Calculated results with some random noise added

## hexagonal La2O3, H-Ge pair (H_{i}–Ge_{La})
approximate HSE06 results
remark: the host may rearrange around Ge_La–H_i(0)
binding energy E_b (isolated defects minus complex) for neutral defects: 3.47 eV